These calculated values have been blurred a little, so none is exact

HfZrO4 (Pc), Mg at a Hf site next to an Y atom occupying a Zr site, an ordered alloy
functional: approximate HSE06
binding energy evaluated at the conduction band's bottom: -0.19 eV

monoclinic HfO2, F_i-H_i complex
functional: approximate HSE06
remark: F_i–H_i can rearrange into a lower defect; F_i can rearrange into a lower defect
binding energy of the pair in charge state 0: 0.37 eV

monoclinic ZrO2, complex of a F_O substitution and Si replacing a Zr atom
functional: approximate HSE06
complex binding energy with E_F at mid-gap: 0.32 eV

α-quartz SiO2, C at a site normally held by Si and one Mg atom in place of a host Si atom on neighbouring sites
functional: approximate HSE06
remark: C_Si–Mg_Si can rearrange into a lower defect; some electrons of C_Si(-2) may be the host's own; the host may rearrange around C_Si(-2)
binding energy with the Fermi level at the conduction band's bottom: 0.56 eV

wurtzite AlN, substitutional B on the Al site and the Zr-on-Al substitution on neighbouring sites
functional: approximate HSE06
stabilization energy of the pair in B_Al(+1) + Zr_Al(+1) → B_Al–Zr_Al(+2): -0.29 eV

2H-WSe2, one O atom in place of a host Se atom with the Mo-on-W substitution as its nearest neighbour
functional: approximate HSE06
binding energy (positive if they attract) (between neutral defects): 0.24 eV